Surrogate-model predictions for materials that may not exist:

- Pt-Rh-Al compound Pt2RhAl in No. 38: ML-r2SCAN spectral reflectance R(λ) at 450 nm 60 %
- V-Ru compound VRu3 in No. 44: ML-r2SCAN electronic density of states at the Fermi level N(E_F) 0.8 per eV per atom
- Ni-Cd-Sn compound Ni3CdSn4 in No. 6: ML-r2SCAN T_Debye 276 K
- magnesium cadmium selenide (MgCd2Se3) in No. 9: ML-r²SCAN+rVV10 vibrational free energy at 100 K 20 meV per atom
- MgCa3Ge2O8 in No. 15, evaluated at temperature T = 300 K: ML-r2SCAN median relaxation time of heat-carrying phonons 1.8 ps
- potassium antimonide (KSb) in No. 19: ML-r²SCAN+rVV10 estimated slope of the minimum direct gap vs. ln(V/V_0) -0.9 eV
- Fe4AsPRu4 in P-3m1: ML-r2SCAN maximum local moment m_max 3.0 μ_B
- I222 Ag2BaSnSe4(001) covered by Im-3m W(110): ML-r²SCAN+rVV10 shortest nearest-neighbor distance across the interface 2.5 Å
- HoPdBi in F-43m, at 300 K: ML-r2SCAN coherences' conductivity κ_C as a percentage of total lattice thermal conductivity 1
- Nb-Cu-Pb compound Nb3Cu2Pb2 in No. 65: ML-r2SCAN interband part of Im ε(ω) at a photon energy of 2 eV 24
- In9RbAs8Te2 in No. 146, evaluated at temperature T = 300 K: ML-r²SCAN+rVV10 lattice thermal conductivity of a polycrystal with 100 nm grains 1.7 W/m·K
- TaSi2GeHS8 in No. 2: ML-r²SCAN+rVV10 estimated smallest direct band-gap energy E_g,dir 1.5 eV
- lutetium tungsten oxide (Lu2W3O12) in No. 15: ML-r2SCAN estimated smallest direct band-gap energy E_g,dir 4.2 eV
- lithium zinc gallium sulfide (LiZnGaS3) in No. 8: ML-r2SCAN ionic dielectric constant 3.0
- niobium gold telluride (Nb6AuTe) in No. 63: ML-r2SCAN B/G ratio 3.9
- UNaRbCl4F2 in No. 13: ML-r²SCAN+U shifted to the HSE06 gap birefringence at a wavelength of 589 nm 0.07
- Ca-Zn-Ga compound CaZn2Ga in No. 38: ML-r2SCAN spectral reflectance R(λ) at 550 nm 62 %
- Nb-Cu-Al-Ga compound Nb3CuAl3Ga2 in No. 189: ML-r2SCAN maximum Drude plasma frequency 3.1 eV
- Ac6PuTiTe6O25 in P-1: ML-HSE06 cell volume per atom 17 A^3/atom
- BaCaCO3F2 in No. 12, neutral Ba monovacancy (VBa), Ba-rich limit: ML-r2SCAN unrelaxed formation energy E_f 12 eV
- indium cobalt arsenide (InCoAs2) in No. 122: ML-r²SCAN+rVV10 and r²SCAN maximum effective transverse piezoelectric stress constant of a clamped thin film 0.14 C m⁻²
- BaCo5Si2 in Immm: ML-r2SCAN avg. Im ε_inter for λ from 800 to 2500 nm 36
- FeSeS in No. 31, (010) surface: ML-r2SCAN estimated band gap energy at the crystal face 0.2 eV
- Ba3B2O6 in No. 15: ML-r2SCAN vibrational free energy at 100 K 75 meV per atom